# A fitted model's guesses for real and hypothetical materials (not simulated directly)

| Compound | Space group | Functional | Heat capacity per unit mass at constant volume and 298 K [J g⁻¹ K⁻¹] |
|---|---|---|---|
| KNa2LaN2 | I4/mmm | ML-r²SCAN | 0.537 |
| Tl3Cd2NiF9 | P-3m1 | ML-r2SCAN+U | 0.321 |
| Zr5SeS3 | P6_3/mcm | ML-r²SCAN | 0.325 |
| GaGe | Fm-3m | ML-r²SCAN | 0.342 |
| Fe2(OH)3Br | C2/m | ML-r2SCAN+U | 0.631 |
| HfTe | Pnma | ML-r²SCAN | 0.157 |
| Be4Al7BO16 | P1 | ML-r²SCAN | 0.816 |
| Rb3Ni2F7 | I4/mmm | ML-r2SCAN+U | 0.532 |
| Pb3Mg3(TeO6)(PO4)2 | P321 | ML-r²SCAN | 0.371 |
| NaV3O8 | P21/m | ML-r²SCAN | 0.713 |
| Cs2ZnS2 | Ibam | ML-r2SCAN+rVV10 | 0.300 |
| Ba3MgNbIrRhO10 | P-1 | ML-r²SCAN | 0.349 |
| In6GaFe8CoO24 | C2/c | ML-r²SCAN | 0.468 |
| Lu(OH)2I | P2_1/m | ML-r2SCAN+rVV10 | 0.301 |
| Rb3GaO2 | Pnma | ML-r²SCAN | 0.385 |
| TmPSeS3 | C2/m | ML-r2SCAN+rVV10 | 0.352 |
| C14H22Cu3O16S2 | P-1 | ML-r2SCAN+U | 0.862 |
| CdSO4 (anhydrous cadmium sulfate) | Pmn2_1 | ML-r²SCAN | 0.477 |
| Cr2GeO5 | Pmmn | ML-r²SCAN | 0.543 |
| Sr3CaIrO6 | R-3c | ML-r²SCAN | 0.390 |
| Cd2ScFeO5 | P2_1/c | ML-r2SCAN+U | 0.451 |
| Pt2HfS6 | P-1 | ML-r2SCAN+rVV10 | 0.260 |
| Ag2MnSnTe4 | R3m | ML-r²SCAN | 0.216 |
| Zn2PtO4 | P4_122 | ML-r²SCAN | 0.344 |